README: all listed values are machine-learned estimates of what the stated method would give and should not be cited as calculations or measurements. Some random noise has been added.

For the Zn-on-Si substitution at the interface that Si(110) forms with ScGa3 (remark: an idealized interface), the interface segregation energy expected from ML-estimated r2SCAN is -2.2 eV.
ML-estimated r2SCAN predicts the solute segregation energy (energy with the dopant at its preferred interface site less that with it in the semiconductor) for an interstitial Mo atom located at the SiGe(001)/YSn3 boundary (remark: an idealized interface) to be -1.48 eV.
For Zr at an interstitial site at the RhGe (MnP type)/Ge(001) interface (remark: an idealized interface), the interfacial segregation energy (energy at the preferred interface site, taking the semiconductor interior as zero) at the ML-estimated r2SCAN level of theory is -3.19 eV.
The ML-estimated r2SCAN value of the segregation energy per atom (most stable interface position minus a position inside the semiconductor) for one C atom in an interstitial position at the interface between NbPt2 and SiGe(110) (remark: an idealized interface) is about -1.7 eV.
Method: ML-estimated r2SCAN; property: segregation energy (energy change on moving the dopant from inside the semiconductor to its most stable interface site); structure: one Ge atom in place of a host Si atom at the TaNi2/Si(111) interface (remark: an idealized interface); value: about 0.0 eV.
Modelling the vanadium interstitial placed at the Yb3Si5 (AlB2 type with ordered vacancies)-on-Ge(001) interface (remark: an idealized interface) with ML-estimated r2SCAN, one finds that the interfacial dopant segregation energy is about -1.5 eV.
The table lists the ML-estimated r2SCAN interfacial dopant segregation energy for an interstitial Fe atom located at the Si(111)/Al boundary (remark: an idealized interface) as about -2.30 eV.
Next is Ga occupying one Si site where amorphous ScTaO4 meets SiGe(001) (remark: an idealized interface; a learned potential made the glass), where ML-estimated r2SCAN puts the dopant segregation energy (best interface site relative to the semiconductor interior, negative if the interface is preferred) at 0.45 eV.
Density functional theory with ML-estimated r2SCAN puts the dopant segregation energy for a single Ti interstitial at the interface of C49-TiSi2 on Ge(110) (remark: an idealized interface) at -2.9 eV.
What does ML-estimated r2SCAN give for the dopant segregation energy (positive if the dopant prefers the semiconductor interior to every interface site) of the Nb_i defect at the plane of contact between amorphous ErLaO3 and Si(001) (remark: an idealized interface; a learned potential made the glass)? -6.7 eV.
Q: What is the ML-estimated r2SCAN bulk-to-interface segregation energy for the Mn_i defect at the buried interface of Nb3Ga (relaxed from COD 1522559)-covered Si(111) (remark: an idealized interface)? A: -3.0 eV.
Q: What is the ML-estimated r2SCAN interface segregation energy (referenced to the dopant inside the semiconductor, negative if the best interface site attracts it) for Al at a site normally held by Ge placed at the Be-on-Ge(110) interface (remark: an idealized interface)? A: about -1.0 eV.
For a system consisting of Sb substituting for Si at the interface that Si(001) forms with PdAs2 (remark: an idealized interface), the ML-estimated r2SCAN segregation energy (minimum dopant energy over interface sites minus its energy within the semiconductor) is -1.0 eV.
For one vanadium atom in an interstitial position at the interface of Si(111) with an overlayer of Ni2B (remark: an idealized interface), the ML-estimated r2SCAN interfacial segregation energy is -1.6 eV.
This section concerns an interface between ZrGe and Si(111) containing an extra Nb atom between lattice sites (remark: an idealized interface), whose interface segregation energy (referenced to the dopant inside the semiconductor, negative if the best interface site attracts it) in ML-estimated r2SCAN is -1.81 eV.
For the solute segregation energy (energy with the dopant at its preferred interface site less that with it in the semiconductor) for substitutional S at the plane of contact between ZrGa2 and Ge(001) (remark: an idealized interface), the ML-estimated r2SCAN value is -3.1 eV.
